Machine-learning estimates for possibly hypothetical materials:

We ran ML-DFT-r2SCAN on Y23NbN12 (space group No. 25) and found that its predicted band gap is 0.0 eV.

When La5Mg3Ag12Sn (space group No. 1) is calculated with ML-DFT-r2SCAN, the predicted band gap is 0.0 eV.

We ran ML-DFT-r2SCAN on In3Sn15Te10 (space group No. 99) and found that its predicted band gap is 0.0 eV.

We ran ML-DFT-r2SCAN on Sr7Ca2Mg3Pt3Au2 (space group No. 160) and found that its predicted band gap is 0.0 eV.

We ran ML-DFT-r2SCAN on Sc3ZnGa2 (space group P4/mmm) and found that its predicted band gap is 0.0 eV.

We ran ML-DFT-r2SCAN on Ba2Ag3InGa4 (space group No. 115) and found that its predicted band gap is 0.0 eV.

We ran ML-DFT-r2SCAN on YMg4Al2 (space group No. 65) and found that its predicted band gap is 0.0 eV.

When Pu2CuAg2Pt13 (space group R-3m) is calculated with ML-DFT-r2SCAN, the predicted band gap is 0.0 eV.

We ran ML-DFT-r2SCAN on SmAuP2 (space group No. 62) (remark: 4f levels left out) and found that its predicted band gap is 0.0 eV.

When Sc2Ir2Ga3Al (space group No. 8) is calculated with ML-DFT-r2SCAN, the predicted band gap is 0.0 eV.

We ran ML-r2SCAN+rVV10 on CsLiMgS2 (space group No. 119) and found that its predicted band gap is 3.8 eV.

We ran ML-r2SCAN+rVV10 on Na2FeIrO6 (space group No. 8) and found that its predicted band gap is 0.0 eV.